# Output of a DFT surrogate for real and hypothetical materials (not simulated directly)

Calculations on BiSAt (P21/m, No. 11) with ML-r2SCAN+rVV10 yield an average electron effective mass of 0.256 m₀. Calculations on a metaboric acid(001) slab (P212121, No. 19) with ML-r²SCAN yield an ionization potential (IP) of 8.13 eV. Calculations on NbPt2 on Ge(111) with ML-r²SCAN yield a specific interfacial energy of 0.65 J/m^2. Calculations on the CaHfO3/CaZr0.75Ti0.25O3 heterojunction grown on KTaO3(001) with an ML model of a dielectric-dependent hybrid + spin-orbit coupling (remark: this method failed a lab check) yield an electron barrier from CaHfO3 into CaZr0.75Ti0.25O3 of -1.57 eV.